These calculated values have been blurred a little, so none is exact.

For the Nb_Ti–F_O complex in tetragonal SrTiO3 (I4/mcm) (remark: sensitive to the host's soft mode; the perfect host can distort, which the reference lacks), the approximate hybrid DFT (HSE06) association energy (energy released on pairing) for neutral defects is -0.87 eV.
Going by approximate hybrid DFT (HSE06), the association energy (energy released on pairing) for neutral defects for the Si_In–S_P complex in zinc-blende InP should be about -0.73 eV.
[approximate hybrid DFT (HSE06)] The association energy (energy released on pairing) for neutral defects for the H_i–N_C complex in 4H-SiC (P6_3mc) is about 2.2 eV.
Estimated association energy (energy released on pairing) for neutral defects for O on N's site next to O on N's site in wurtzite AlN (P63mc) (approximate hybrid DFT (HSE06)): about 1.63 eV.
Based on approximate hybrid DFT (HSE06), the association energy (energy released on pairing) for neutral defects for the N_i–F_C complex in 4H-SiC (remark: F_C–N_i can rearrange into a lower defect; N_i can rearrange into a lower defect) is estimated at 3.5 eV.
Method: approximate hybrid DFT (HSE06); property: association energy (energy released on pairing) for neutral defects; structure: Be on Ga's site next to a vacancy of N in wurtzite GaN (P63mc); value: 4.48 eV.
The approximate hybrid DFT (HSE06) number for the association energy (energy released on pairing) for neutral defects of the V_W–Ta_W complex in 2H-WSe2 is 0.88 eV.
